Machine-learning estimates, not calculations

With ML-predicted HSE06, we obtain for a Na_Hf substitution next to substitutional sulfur on the oxygen sublattice in monoclinic HfO2 a binding energy (positive if they attract) (Na_Hf(-1) + S_O(+6) → Na_Hf–S_O(+5)) of 5.03 eV.
Calculations on S on O's site next to a vacancy of O in rutile SnO2 in P42/mnm with estimated HSE06 yield a E_B (neutral) of 0.32 eV.